Rough figures, taken from calculations and perturbed at random.

Approximate HSE06 pairing energy for E$_{F}$ = E$_{v}$ + E$_{g}$/2 (positive if bound) for C on O's site next to C on Si's site in α-quartz SiO2 (P3221): about 2.64 eV.
If you need the pairing energy for (O$_{\mathrm{N}}$–Va$_{\mathrm{Si}}$)$^{0}$ from O$_{\mathrm{N}}^{+}$ + Va$_{\mathrm{Si}}^{-}$ (positive if bound) for a pair made of O incorporated on the N sublattice and a vacant Si site in β-Si$_{3}$N$_{4}$ (P6$_{3}$/m, #176) (remark: the host may rearrange around O_N–v_Si(0); O_N–v_Si can rearrange into a lower defect; v_Si can rearrange into a lower defect), approximate r2SCAN gives about 2.77 eV.
In approximate r2SCAN, the three-dimensional migration energy associated with diffusion of interstitial Cr in rhombohedral LaAlO$_{3}$ (charge state +2, unpaired electrons: 4) is about 1.77 eV.
The table lists the approximate HSE06 metastable (0/-) acceptor level below the conduction band for a pair made of Cd incorporated on the Ga sublattice and O incorporated on the P sublattice in zinc-blende GaP as 0.70 eV.
The value we adopt for the approximate r2SCAN energy of the lowest-lying structure found with net charge -2 and pair distance 3.3 Å, referenced to the closest pair of Al on Si's site next to N on O's site in HfSiO4 (I41/amd) is -0.79 eV.
Our approximate r2SCAN estimate of the upper bound on the 3D migration barrier for N migration by the vacancy mechanism in Ga2O3 (C2/m, β-phase, on O's site, paired with a vacancy of O, charge -1) is about 4.2 eV.
Approximate r2SCAN+rVV10 with HSE06 band edges predicts the conduction-band offset (CF minus MoTe$_{2}$) for 1L-carbon monofluoride/1L-molybdenum ditelluride to be -0.30 eV.
